Machine-learning estimates for real and hypothetical materials (not first-principles results).

When melt-quenched amorphous Hf$_{0.86}$Si$_{0.14}$O$_{1.687}$N$_{0.209}$ is calculated with ML-r2SCAN+rVV10 (remark: a learned potential made the glass), the mass per unit volume is 8.68 g/cc. We ran ML-r2SCAN, quasi-harmonic to first order on K$_4$ScPu$_3$O$_8$ (space group R$\bar{3}$m, rhombohedral) and found that its r2SCAN-calculated average linear thermal expansivity at T = 300 K is 14.1 ppm/°C. We ran ML-DFT (r2SCAN) on a solid solution of bismuth in tungsten at a temperature of 650 K and found that its Gibbs free energy of grain boundary segregation is -2.33 eV. We ran ML-DFT (r2SCAN) on CdCo6Al4 (space group P-6m2) and found that its K$_0$ is 142 GPa.